Estimated by a model fitted to DFT

I4/mcm Mo2B(001) on Fm-3m LiF(100)
functional: surrogate r2SCAN+rVV10
remark: this method failed a lab check: work of separation
work of separation per unit area: 0.71 J/m^2

LaSe(100) on AlP(100)
functional: surrogate r2SCAN+rVV10
remark: this method failed a lab check: work of separation
work of separation per unit area: 1.43 J/m^2

Ru(10-10) on CoSi2(110)
functional: surrogate r2SCAN+rVV10
work of separation per unit area: 4.68 J/m^2

Co2MnGa(110) on Ho(0001)
functional: surrogate r2SCAN+rVV10
work of separation per unit area: 3.41 J/m^2